# Surrogate-model predictions for real and hypothetical materials (not first-principles results)

At the ML-r2SCAN+U shifted to the HSE06 gap level, KBa2Cr2H11 (I4/mmm) shows an onset of direct absorption at 10 per μm of 5.02 eV.

At the ML-r2SCAN shifted to the HSE06 gap level, PdZnPS4 (I-4) shows an onset of direct absorption at 10 per μm of 1.94 eV.